Task: estimate the ML-r2SCAN+rVV10 result for Ge6H4O2IrCl [P-1, #2].
Answer: CBM effective mass 0.8 m0

Task: estimate the ML-DFT-r2SCAN result for a neutral Pd monovacancy in Au7PdSr2 [P-4m2, #115] (in the palladium-rich limit).
Answer: ΔEf 0.5 eV

Task: estimate the ML-r2SCAN+rVV10 with HSE06 band edges result for Amm2 BaTiO3(010) covered by Fm-3m Co2FeSi(110) (remark: this method failed a lab check).
Answer: n-type SBH 0.1 eV

Task: estimate the ML-DFT-r2SCAN result for ThCoBC [P4/nmm].
Answer: plasma energy 3.1 eV